# Learned estimates of DFT results for materials that may not exist

When the 1L-GaTe/Tl(0001) interface is calculated with ML-r2SCAN+rVV10, the unrelaxed work of separation is 0.4 J/m².
We ran ML-r2SCAN+rVV10 on the 1L-BiOCl/NiSi₂(111) interface and found that its unrelaxed work of separation is 0.3 J/m².
When the 1L-Bi₂Te₃/Os(0001) interface is calculated with ML-r2SCAN+rVV10, the unrelaxed work of separation is 1.9 J/m².
We ran ML-r2SCAN+rVV10 on the 1L-MoSSe (S side down)/Mo(100) interface and found that its unrelaxed work of separation is 2.8 J/m².
We ran ML-r2SCAN+rVV10 on the 1L-PtTe₂/PdTe₂ interface and found that its unrelaxed work of separation is 0.4 J/m².
When the 1L-ZrSe₃/AuAl₂(111) interface is calculated with ML-r2SCAN+rVV10, the unrelaxed work of separation is 1.5 J/m².
When the 1L-HfS₂/As(011̄2) interface is calculated with ML-r2SCAN+rVV10, the unrelaxed work of separation is 0.3 J/m².
When the 1L-GaTe/ZrSiSe interface is calculated with ML-r2SCAN+rVV10, the unrelaxed work of separation is 0.3 J/m².
When the 1L-SnS₂/Ta(110) interface is calculated with ML-r2SCAN+rVV10, the unrelaxed work of separation is 8.4 J/m².
We ran ML-r2SCAN+rVV10 on monolayer ZrSe3 on NbSe2 and found that its unrelaxed work of separation is 0.3 J/m².
When monolayer MoS2 on Ru(10-11) is calculated with ML-r2SCAN+rVV10, the unrelaxed work of separation is 1.9 J/m².
When the 1L-MoTe₂/HfSiS interface is calculated with ML-r2SCAN+rVV10, the unrelaxed work of separation is 0.3 J/m².
We ran ML-r2SCAN+rVV10 on the 1L-WSSe (S side down)/NiSi₂(111) interface and found that its unrelaxed work of separation is 0.4 J/m².
When the 1L-PbI₂/RhTe₂ interface is calculated with ML-r2SCAN+rVV10, the unrelaxed work of separation is 0.2 J/m².
We ran ML-r2SCAN+rVV10 on the 1L-MoSSe (S side down)/Pb(100) interface and found that its unrelaxed work of separation is 0.4 J/m².
We ran ML-r2SCAN+rVV10 on monolayer ZrNCl on TiC(100) and found that its unrelaxed work of separation is 0.4 J/m².